| Formula | Space group | Case | Functional | Remark | Result |
|---|---|---|---|---|---|
| monoclinic RbNaZnO2 | C2/c | 300 K | ML-r²SCAN | - | isotope-pure lattice thermal conductivity (LTC) 1.88 W/mK |
| rhombohedral HgTl2Se3 | R3m | neutral V(Se) center, Se-rich conditions | ML-r²SCAN+rVV10 | - | E_form 0.78 eV |
| KAcSeS | R3m | - | ML-r²SCAN | - | average lattice thermal conductivity κ_L at 300 K without isotope scattering (Boltzmann transport equation, r2SCAN) 2.88 W/mK |
| monoclinic FrVP2S7 | C2 | - | ML-r²SCAN and r²SCAN+rVV10 | - | static ε_r 9.7 |
| Cr | Im-3m | dilute Hf solute | ML-r²SCAN | - | solution energy referenced to the solute's elemental chemical potential 1.44 eV |
| Ti (0001)/SnO2 (101) (rutile type) interface | - | - | ML-r²SCAN+rVV10 with HSE06 band edges | - | n-SBH -0.16 eV |
| Ba2InPMn2 | Fmmm | - | ML-PBEsol | - | resistivity ρ at 300 K 154 uOhm cm |
| tetragonal CaCuZnSi2 | I-4m2 | (116) facet | ML-RPBE | - | E_ads(N) from RPBE -0.25 eV |
| β-In0.5Ga1.5O3/β-In0.25Ga1.75O3 heterostructure, (001) orientation, at the in-plane lattice constant of β-Al1.25Ga0.75O3 | - | - | an ML model of a dielectric-dependent hybrid + SOC | this method failed a lab check | hole barrier from the first layer into the second layer 0.14 eV |
| monolayer WSSe (S side down) on AuIn2(111) | - | - | ML-r²SCAN+rVV10 | - | rigid work of separation 0.42 J/m2 |
| monoclinic RbLiSi10O21 | P2/c | 300 K | ML-r²SCAN+U | - | isotope-pure lattice thermal conductivity (LTC) 1.77 W/mK |
| orthorhombic lanthanum indate | Pnma | - | ML-HSE06, on the structure from r²SCAN | - | electronic dielectric constant 4.25 |